Task: estimate the ML-r2SCAN with HSE06 band edges result for the 6H-SiC(0001)/TiB2 interface (remark: this method failed a lab check).
Answer: electron barrier 0.6 eV

Q: What does ML-r2SCAN with HSE06 band edges give for the Si(110)/Mo2C interface, with Pt segregation (remark: this method failed a lab check)?
A: The electron barrier is 0.6 eV.

Q: What does ML-r2SCAN with HSE06 band edges give for the β-Ga2O3(-201)/Ti5Ge3 interface (remark: this method failed a lab check)?
A: The electron barrier is -0.2 eV.

Q: What does ML-r2SCAN with HSE06 band edges give for the Ge(100)/RhSi interface (remark: this method failed a lab check)?
A: The electron barrier is 0.6 eV.

Task: estimate the ML-r2SCAN with HSE06 band edges result for TiRh3 on AlN(0001) (remark: this method failed a lab check).
Answer: electron barrier 3.2 eV

Q: What does ML-r2SCAN with HSE06 band edges give for the O-terminated diamond(100)/ScSi interface (remark: this method failed a lab check)?
A: The electron barrier is 3.3 eV.

Q: What does ML-r2SCAN with HSE06 band edges give for V2B3 on InAlAs2(001) (remark: this method failed a lab check)?
A: The electron barrier is 0.6 eV.

Task: estimate the ML-r2SCAN with HSE06 band edges result for WGe2 on In2AsP(001) (remark: this method failed a lab check).
Answer: electron barrier 0.0 eV

Q: What does ML-r2SCAN with HSE06 band edges give for YGa on H-terminated diamond(001) (remark: this method failed a lab check)?
A: The electron barrier is 3.5 eV.

Task: estimate the ML-r2SCAN with HSE06 band edges result for the Si(110)/Pt2Sn3 interface, with In segregation (remark: this method failed a lab check).
Answer: electron barrier 0.7 eV

Q: What does ML-r2SCAN with HSE06 band edges give for HfNi2Si2 on α-Ga2O3(0001) (remark: this method failed a lab check)?
A: The electron barrier is 0.2 eV.

Q: What does ML-r2SCAN with HSE06 band edges give for the ZnO(0001)/YB12 interface (remark: this method failed a lab check)?
A: The electron barrier is -0.7 eV.

Q: What does ML-r2SCAN with HSE06 band edges give for the GaN(000-1)/YCo3 interface (remark: this method failed a lab check)?
A: The electron barrier is 0.7 eV.

Q: What does ML-r2SCAN with HSE06 band edges give for Sc5Si3 on 6H-SiC(000-1) (remark: this method failed a lab check)?
A: The electron barrier is 0.9 eV.

Q: What does ML-r2SCAN with HSE06 band edges give for the GaN(000-1)/Rh2Sn interface (remark: this method failed a lab check)?
A: The electron barrier is 1.9 eV.

Q: What does ML-r2SCAN with HSE06 band edges give for the ZnTe(110)/Ti2Ga interface (remark: this method failed a lab check)?
A: The electron barrier is 0.9 eV.

Q: What does ML-r2SCAN with HSE06 band edges give for the Ga2AsSb(001)/YIr interface (remark: this method failed a lab check)?
A: The electron barrier is -0.2 eV.

Task: estimate the ML-r2SCAN with HSE06 band edges result for Nb5Sb4 on ZnO(10-10) (remark: this method failed a lab check).
Answer: electron barrier -0.1 eV

Task: estimate the ML-r2SCAN with HSE06 band edges result for the AlN(000-1)/Au2Pb interface (remark: this method failed a lab check).
Answer: electron barrier 3.7 eV

Task: estimate the ML-r2SCAN with HSE06 band edges result for the InGaAs2(001)/YIr interface (remark: this method failed a lab check).
Answer: electron barrier -0.4 eV

Task: estimate the ML-r2SCAN with HSE06 band edges result for the diamond(100)/TiSb interface (remark: this method failed a lab check).
Answer: electron barrier 3.9 eV

Q: What does ML-r2SCAN with HSE06 band edges give for Be on SiGe(110) (remark: this method failed a lab check)?
A: The electron barrier is 0.5 eV.

Q: What does ML-r2SCAN with HSE06 band edges give for the SiGe(100)/PtBi interface (remark: this method failed a lab check)?
A: The electron barrier is 0.8 eV.

Task: estimate the ML-r2SCAN with HSE06 band edges result for the CdS(000-1)/NbRh interface (remark: this method failed a lab check).
Answer: electron barrier 0.4 eV